Estimates for ideal, clean interfaces

When a Pt₂Ge (101̄0)/Ta (110) stack is calculated with ML-r2SCAN+rVV10, the ideal work of separation is 4.91 J m⁻². When a GaAs (111)B/SrMg₂Sb₂ (0001) stack is calculated with ML-r2SCAN+rVV10, the ideal work of separation is 1.17 J m⁻².